Sc6Rh5Zn (Immm) was studied in ML-r²SCAN, where its interband ε2 (3 eV) equals 8.